Estimated by a model fitted to DFT

estimated hybrid DFT (HSE06) predicts that the F$_{\mathrm{S}}$-C$_{\mathrm{Mo}}$ associate in 2H-moly disulfide (space group P6$_{3}$/mmc) (remark: shallow levels aren't counted) has a trap depth E$_{c}$ − E$_{t}$ (0/−) of 0.89 eV.
ML-hybrid DFT (HSE06) gives the Zn$_{\mathrm{Ga}}$-Ba$_{\mathrm{Ga}}$ associate in ZB gallium monoarsenide (remark: shallow levels aren't counted) a trap depth E$_{c}$ − E$_{t}$ (−/2−) of 0.65 eV.
estimated hybrid DFT (HSE06) gives the Mg$_{\mathrm{C}}$-B$_{\mathrm{C}}$ associate in β-carborundum (remark: shallow levels aren't counted) a trap depth E$_{c}$ − E$_{t}$ (+/0) of 1.18 eV.
ML-predicted hybrid DFT (HSE06) predicts that Y on Al's site next to interstitial Ni in wurtzite AlN (space group P63mc) (remark: shallow levels aren't counted) has a trap depth E$_{c}$ − E$_{t}$ (2+/+) of 4.35 eV.